Task: estimate the ML-r²SCAN result for a neutral missing N atom in ThHfN$_2$Te (space group P2$_1$/m) (under nitrogen-rich conditions).
Answer: formation energy E$_f$ 4.20 eV

Task: estimate the ML-r²SCAN result for a neutral missing Pt atom in IrPtRhW (space group P2$_1$3) (under platinum-rich conditions).
Answer: formation energy E$_f$ 2.32 eV

Task: estimate the ML-r²SCAN result for a neutral missing Sb atom in TiPt$_3$Sb$_5$ (space group P1) (under antimony-rich conditions).
Answer: formation energy E$_f$ 2.06 eV

Q: What does ML-r²SCAN give for a neutral missing Y atom in Y$_2$(SeO$_3$)$_3$ (space group P6$_3$/m) (under yttrium-rich conditions)?
A: The formation energy E$_f$ is 14.01 eV.

Q: What does ML-r²SCAN give for a neutral missing Cu atom in Co$_3$CuAgSnS$_8$ (space group Cm) (under copper-rich conditions)?
A: The formation energy E$_f$ is 1.27 eV.

Task: estimate the ML-r2SCAN+rVV10 result for a neutral missing Te atom in Sn$_8$Ge$_4$Bi$_6$Te$_{21}$ (space group P-42$_1$m) (under tellurium-rich conditions).
Answer: formation energy E$_f$ 1.27 eV

Q: What does ML-GGA-PBEsol give for a neutral missing Pt atom in ScPt$_8$ (space group I4/mmm) (under platinum-rich conditions)?
A: The formation energy E$_f$ is 1.00 eV.

Q: What does ML-r²SCAN give for a neutral missing Ir atom in Ir$_2$Si (space group Pnma) (under iridium-rich conditions)?
A: The formation energy E$_f$ is 0.84 eV.

Q: What does ML-r²SCAN give for a neutral missing Sc atom in Sc$_2$Ti$_3$Cr$_3$N$_6$ (space group P-6m2) (under scandium-rich conditions)?
A: The formation energy E$_f$ is 3.79 eV.

Task: estimate the ML-r²SCAN result for a neutral missing O atom in Y$_2$SnGe$_2$W$_3$O$_{18}$ (space group R3) (under oxygen-rich conditions).
Answer: formation energy E$_f$ 3.64 eV

Q: What does ML-r2SCAN+rVV10 give for a neutral Sn vacancy in ZnAl3SnP5 (space group P1) (Sn-rich)?
A: The formation energy E$_f$ is 3.62 eV.

Q: What does ML-r2SCAN+rVV10 give for a neutral missing Se atom in SrAg$_2$GeSeS$_3$ (space group P1) (under selenium-rich conditions)?
A: The formation energy E$_f$ is 1.72 eV.